Estimates, from a fitted model

Columns: ML-estimated room-temperature thermal conductivity [W/(m K)]; ML-estimated formation enthalpy [eV/atom]; ML-estimated highest zone-centre phonon frequency [cm⁻¹]
PrAlO2.76Se0.24 | 4.11 -3.6 731
NaHgF3 | 1.37 -2.1 407
Ag2TiS3O12 | 1.24 -1.6 1269
potassium lutetium fluoride KLuF4 | 2.98 -4.0 450
B2 Ca1 O6 Sr2 | 2.60 -3.2 1278
rubidium bismuth telluride Rb9BiTe6 | 0.53 -1.0 141
sodium silver iodide Na0.02Ag0.98I (P6_3mc) | 0.240 -0.33 136
Sc-In-Ir compound ScInIr | 15.8 -0.73 255
K1 Sb1 Te2 | 0.80 -0.56 161
Eu0.0005Mg0.0045Mn0.97Fe0.02CO3 (R-3c) | 4.58 -1.8 1436
O4 Si1 Te1 | 3.17 -2.1 1005
GdPdSi | 9.1 -1.0 313
cesium gold sulfide CsAuS2 | 0.81 -0.66 372
ZnB2S4 | 7.3 -0.72 716
lanthanum arsenide La3As | 6.6 -0.9 145
Gd2 S2 Te1 | 1.81 -2.1 288